Values estimated by a neural network for real and hypothetical materials (not simulated directly):

Within ML-r²SCAN with HSE06 band edges, NbAl3 on InGaAs2(110) (remark: this method failed a lab check) is found to have an electron barrier of -0.17 eV.
Within ML-r²SCAN with HSE06 band edges, the TiNi2Ga/GaSb(110) interface (remark: this method failed a lab check) is found to have an electron barrier of 0.18 eV.
the Sr5Si3/SiGe(100) interface was studied in ML-r²SCAN with HSE06 band edges (remark: this method failed a lab check), where its electron barrier equals 0.63 eV.
the NbC/Si(100) interface, with C segregated at the interface was studied in ML-r²SCAN with HSE06 band edges (remark: this method failed a lab check), where its electron barrier equals 0.42 eV.
the ErSi/6H-SiC(0001) interface was studied in ML-r²SCAN with HSE06 band edges (remark: this method failed a lab check; 4f levels left out), where its electron barrier equals 0.89 eV.
the Ta3Au/BAs(001) interface was studied in ML-r²SCAN with HSE06 band edges (remark: this method failed a lab check), where its electron barrier equals 1.10 eV.
the Ru2P/β-Ga2O3(100) interface was studied in ML-r²SCAN with HSE06 band edges (remark: this method failed a lab check), where its electron barrier equals 0.78 eV.
YCu2 on ZnTe(001) was studied in ML-r²SCAN with HSE06 band edges (remark: this method failed a lab check), where its electron barrier equals 0.79 eV.